Learned estimates of DFT results for real and hypothetical materials:

ML-DFT-r2SCAN run on Hf2TiPt3Zn3 (space group Cmcm), (190) surface finished: surface energy σ = 1.7 J/m²
ML-r²SCAN+rVV10 run on Mg2GeSe4 (space group Pnma), (110) facet finished: surface energy σ = 0.6 J/m²
ML-DFT-r2SCAN run on Sc6Ga3Fe15Si6Ge (space group P1), (110) facet finished: surface energy σ = 1.9 J/m²
ML-r²SCAN+rVV10 run on Ag3SbTeSe3 (space group R3m), (10-10) facet finished: surface energy σ = 0.3 J/m²